PdPtSn (P63/mmc), (10-14) surface by ML-RPBE → ΔE_OOH* (RPBE) 3.9 eV
KC2O2 (C2/m), F replacing O (FO) by ML-DD-RSH-CAM (remark: further charges may be stable) → acceptor ionization energy (0/-) 4.4 eV
La3Ru on top of amorphous HfO2 by ML-r2SCAN meta-GGA (remark: a learned potential made the glass; this method failed a lab check) → effective workfunction Φ_eff 3.3 eV
Ca6Al9In4Ge3Pt8 (P-4m2) by ML-HSE06 hybrid DFT → estimated electronic band gap 0.0 eV
amorphous Al45Si43La12 oxide by ML-r2SCAN meta-GGA (remark: a learned potential made the glass) → per-atom formation energy -3.1 eV/atom
K3BaMgSbH4 (Pc) by ML-r²SCAN+rVV10 → E_form -0.5 eV/atom
Cu(111) on Al2SiO5(101) (andalusite structure) by ML-r²SCAN+rVV10 with HSE06 band edges → E_c − E_F at the interface 2.9 eV
Ba15DyAl17Sn3 (P1) by ML-r2SCAN meta-GGA → G 20 GPa
Na2Sn(OH)6 (P21/c) by ML-r2SCAN meta-GGA (remark: without LO-TO splitting) → maximum zone-center phonon frequency (no LO-TO splitting) 3699 cm⁻¹
Sc2Al3Ge4 (010) surface (Cmce) by ML-r2SCAN meta-GGA → γ_surf 0.9 J m-2
La2O3 (lanthana) (Ia-3) by ML-r²SCAN+rVV10 → estimated electronic band gap 3.9 eV
amorphous Pd96Hf4 oxide by ML-r2SCAN meta-GGA (remark: a learned potential made the glass) → static dielectric constant 16
Hg2BeTe3 (Cmc21), Li replacing Hg (LiHg) by ML-r²SCAN+rVV10 with HSE06 band edges (remark: further charges may be stable) → acceptor ionization energy (0/-) 0.0 eV
amorphous Sb40Sn5Ge55 by ML-r2SCAN meta-GGA (remark: a learned potential made the glass) → static dielectric constant 31
melt-quenched amorphous S0.5Sb0.32Se0.11Si0.07 by an ML model of a learned potential → dens. 3.8 g/cm³
Cu2Hg3S4 (Pbcn) by ML-r²SCAN+rVV10 → hole effective mass m_h* 1.1 m_0